Estimates for ideal, clean interfaces

We ran estimated r²SCAN+rVV10 on the R32 Ni₃Se₂(10-11)/C2/m NbSb₂(20-1) interface and found that its separation work is 0.91 J/m².

We ran estimated r²SCAN+rVV10 on the P6₃/mmc AlTi₄N₃(0001)/Pnma LaYO₃(110) interface (remark: this method failed a lab check: work of separation) and found that its separation work is 2.38 J/m².

When the Pm-3m ThRh₃(110)/P6/mmm AlB₂(0001) interface is calculated with estimated r²SCAN+rVV10, the separation work is 5.22 J/m².

When Pm-3m AuZn(110) on Fd-3m SrPd2(100) is calculated with estimated r²SCAN+rVV10, the separation work is 2.56 J/m².

We ran estimated r²SCAN+rVV10 on the Cmcm TaB(010)/P4₂/nmc Nb₄O₅(100) interface and found that its separation work is 5.09 J/m².

We ran estimated r²SCAN+rVV10 on CuPd(110) deposited on Pd-terminated PdCoO₂(0001) (remark: this method has passed no lab check, and failed one on pairs that react) and found that its ideal work of separation (W_sep) is 4.18 J/m².

We ran estimated r²SCAN+rVV10 on the Pm-3m YPt₃(100)/P6/mmm YCo₅(0001) interface and found that its separation work is 4.13 J/m².

We ran estimated r²SCAN+rVV10 on the I4/mmm MoSi₂(110)/Fm-3m BaO(100) interface (remark: this method failed a lab check: work of separation) and found that its separation work is 1.08 J/m².